Estimates from a network trained on simulations for known or invented materials (not calculations):

compound	symmetry	system	theory	remark	result
Gd7ScMo12O48	R3	-	ML-DFT-HSE06	without LO-TO splitting	highest-frequency Γ mode without LO–TO splitting 1018 cm-1
single-layer MoSe<sub>2</sub> in contact with Nb(100)	-	-	ML-r2SCAN+rVV10 with HSE06 band edges	this method failed a lab check	n-SBH 0.76 eV
melt-quenched amorphous Ta<sub>12.1</sub>W<sub>7.5</sub>Ti<sub>4.6</sub>Zr<sub>4.6</sub>O<sub>71.2</sub>	-	-	ML-r2SCAN with HSE06's shift	a learned potential made the glass; this method failed a lab check	predicted optical gap E<sub>opt</sub> from Tauc extrapolation 4.18 eV
cubic Hf<sub>3</sub>Se<sub>2</sub>C	P4<sub>1</sub>32	neutral vacant Hf site (VHf), Hf-rich growth conditions	ML-DFT-r2SCAN	-	formation energy 2.22 eV